Machine-learning estimates, not calculations

Sr(001) on top of CuAl2-type W2B(101) by ML-predicted r2SCAN+rVV10 (remark: this method has passed no lab check, and failed one on pairs that react) -> ideal work of separation 2.19 J/m^2
Rh(111)/BaAgP(0001) interface by ML-predicted r2SCAN+rVV10 (remark: this method failed a lab check: work of separation) -> ideal work of separation 1.09 J/m^2
Ba5Nb4O15(0001)/cubic GeTe(100) interface by ML-predicted r2SCAN+rVV10 -> ideal work of separation 0.37 J/m^2
GdNbO4(110)/CuRhO2(01-12) interface by ML-predicted r2SCAN+rVV10 -> ideal work of separation 1.24 J/m^2
Cu(111)/CuNbO3(110) interface by ML-predicted r2SCAN+rVV10 (remark: this method failed a lab check: work of separation) -> ideal work of separation 1.1 J/m^2
Ti(0001)/RbCaF3(100) interface by ML-predicted r2SCAN+rVV10 (remark: this method failed a lab check: work of separation) -> ideal work of separation 0.95 J/m^2
PdSi(101)/HoTe(100) interface by ML-predicted r2SCAN+rVV10 -> ideal work of separation 1.75 J/m^2
Sr3SnO(100)/RbCl(100) interface by ML-predicted r2SCAN+rVV10 (remark: this method failed a lab check: work of separation) -> ideal work of separation 0.33 J/m^2
Nb6C5(021)/Nb5B6(010) interface by ML-predicted r2SCAN+rVV10 -> ideal work of separation 3.76 J/m^2
NbAs(001)/OsSi(110) interface by ML-predicted r2SCAN+rVV10 (remark: this method failed a lab check: work of separation) -> ideal work of separation 4.61 J/m^2
Ba2ZrO4(001)/Sr2Si(001) interface by ML-predicted r2SCAN+rVV10 -> ideal work of separation 0.77 J/m^2
Pd7Se2(10-1)/Nb2GaC(0001) interface by ML-predicted r2SCAN+rVV10 -> ideal work of separation 4.54 J/m^2
MgAl2O4(100)/CaZrO3(010) interface by ML-predicted r2SCAN+rVV10 -> ideal work of separation 2.54 J/m^2
Nd(0001)/CaAg(111) interface by ML-predicted r2SCAN+rVV10 -> ideal work of separation 1.44 J/m^2
Rh(001) on top of scheelite-type CaWO4(112) by ML-predicted r2SCAN+rVV10 (remark: this method failed a lab check: a work of adhesion's change between two substrates) -> ideal work of separation 1 J/m^2
Fddd TiGe2(010) on R-3m PtTe(0001) by ML-predicted r2SCAN+rVV10 -> ideal work of separation 0.87 J/m^2
Pd(100)/AuZn(100) interface by ML-predicted r2SCAN+rVV10 -> ideal work of separation 4.15 J/m^2
Ag(110)/CaAg(001) interface by ML-predicted r2SCAN+rVV10 -> ideal work of separation 1.92 J/m^2
TiRu(100)/YGe(001) interface by ML-predicted r2SCAN+rVV10 -> ideal work of separation 3.52 J/m^2
Fm-3m Cu(111) on Fm-3m SnTe(100) by ML-predicted r2SCAN+rVV10 (remark: this method failed a lab check: work of separation) -> ideal work of separation 1.58 J/m^2
PtGe(101)/GaSb(111)A interface by ML-predicted r2SCAN+rVV10 (remark: this method failed a lab check: work of separation) -> ideal work of separation 1.4 J/m^2
Fm-3m Co2FeAl(110) on Cmcm YSi(001) by ML-predicted r2SCAN+rVV10 -> ideal work of separation 2.68 J/m^2
LiCoO2(10-14)/Sr3Sn2O7(100) interface by ML-predicted r2SCAN+rVV10 -> ideal work of separation 0.96 J/m^2
Au(100)/MgB2(10-11) interface by ML-predicted r2SCAN+rVV10 -> ideal work of separation 2.43 J/m^2
PrHg(100)/Pt(111) interface by ML-predicted r2SCAN+rVV10 -> ideal work of separation 4.43 J/m^2
K(110)/Ru(10-10) interface by ML-predicted r2SCAN+rVV10 -> ideal work of separation 1.39 J/m^2
Ti3AlC(110)/PbSe(110) interface by ML-predicted r2SCAN+rVV10 (remark: this method failed a lab check: work of separation) -> ideal work of separation 2.88 J/m^2
MgSe2(110)/K2S(110) interface by ML-predicted r2SCAN+rVV10 -> ideal work of separation 0.65 J/m^2
NbB(010)/TiN(100) interface by ML-predicted r2SCAN+rVV10 -> ideal work of separation 2.57 J/m^2
C2/m TaTe2(20-1) on Fm-3m Rb2PbCl6(111) by ML-predicted r2SCAN+rVV10 (remark: this method failed a lab check: work of separation) -> ideal work of separation 0.26 J/m^2
Cu(100)/Cu3Al(100) interface by ML-predicted r2SCAN+rVV10 -> ideal work of separation 3.18 J/m^2
VNi3(001)/TaSe3(10-2) interface by ML-predicted r2SCAN+rVV10 -> ideal work of separation 2.42 J/m^2